Compound, Theory, Result
Li₂AgSb (110) [F4̄3m]/CuInS₂ (110) [I4̄2d] heterojunction, ML-r2SCAN+rVV10 with HSE06 band edges, valence band offset Ev(Li₂AgSb) − Ev(CuInS₂) 1.4 eV
BN (0001) [P6₃/mmc]/AlGaAs₂ (112) [P4̄m2] [zincblende (110)] heterojunction, ML-r2SCAN+rVV10 with HSE06 band edges, valence band offset Ev(BN) − Ev(AlGaAs₂) -1.4 eV
"Si₃Ge (110) [P4̄m2] [diamond structure (100)]/SrH₂ (100) [Pnma] heterojunction, coincidence cell 2", ML-r2SCAN+rVV10 with HSE06 band edges, valence band offset Ev(Si₃Ge) − Ev(SrH₂) 2.2 eV
RbO (011) [Immm]/YAlO₃ (100) [Pnma] heterojunction, ML-r2SCAN+rVV10 with HSE06 band edges, valence band offset Ev(RbO) − Ev(YAlO₃) 3.7 eV
KZnF₃ (100) [Pm3̄m]/SrBi₂Ta₂O₉ (100) [Cmc2₁] heterojunction, ML-r2SCAN+rVV10 with HSE06 band edges, valence band offset Ev(KZnF₃) − Ev(SrBi₂Ta₂O₉) -1.0 eV
HfPdSn (100) [F4̄3m]/KAs (010) [P2₁2₁2₁] heterojunction, ML-r2SCAN+rVV10 with HSE06 band edges, valence band offset Ev(HfPdSn) − Ev(KAs) 0.3 eV
SiO₂ (011̄1) [P3₂21]/InPO₄ (001) [Cmcm] heterojunction, ML-r2SCAN+rVV10 with HSE06 band edges, valence band offset Ev(SiO₂) − Ev(InPO₄) -1.3 eV
CaSe (100) [Fm3̄m]/LiAlGe (100) [F4̄3m] heterojunction, ML-r2SCAN+rVV10 with HSE06 band edges, valence band offset Ev(CaSe) − Ev(LiAlGe) -2.5 eV